formula & symmetry & method & remark & minimum phonon thermal conductivity [W m-1 K-1] \\
\hline
TiCoSn2Pd14 & P4/mmm & ML-r2SCAN meta-GGA & probably metallic, and in good metals electrons carry most of the heat & 0.87 \\